These calculated values have been blurred a little, so none is exact

{"formula": "wurtzite GaN", "sg": "P63mc", "case": "Be on Ga's site next to Be on Ga's site", "xc": "approximate hybrid DFT (HSE06)", "remark": "the host may rearrange around Be_Ga–Be_Ga(+1)", "transition level (-1/+1) above E_v [eV]": 0.45}
{"formula": "3C-silicon carbide", "sg": "F-43m, No. 216", "case": "N–O defect pair (N_C–O_C)", "xc": "approximate hybrid DFT (HSE06)", "double donor level (+1/+2) above E_v [eV]": 1.46}
{"formula": "ferroelectric orthorhombic hafnium oxide", "case": "C–Ta defect pair (C_O–Ta_Hf)", "xc": "approximate hybrid DFT (HSE06)", "association energy for (C_O-Ta_Hf)^+3 formed from C_O^+2 + Ta_Hf^+1 (positive means attraction) [eV]": 0.09}